Predictions of a model fitted to DFT:

Task: estimate the ML-r2SCAN+U result for MnAl2SeO8 (Cmmm, orthorhombic).
Answer: energy offset of the next same-spin conduction band 0.57 eV